Neural-network predictions for materials that may not exist (not simulated directly)

When Ba2PtF6 (Cmce) is calculated with ML-HSE06, the optical polarizability is 12.5 Å³ per formula unit.

We ran ML-r2SCAN on a (110) slab of cubic scandium(III) oxide (Ia-3) (from the bulk band edges) and found that its EA is 1.31 eV.